Property summary for Zr0.9Y0.1O1.971: ML-estimated rigidity, 87 GPa.
Subject: MgZrPd<sub>2</sub>Sb<sub>2</sub> ML-estimated rigidity modulus
Hi, the value is 40.9 GPa.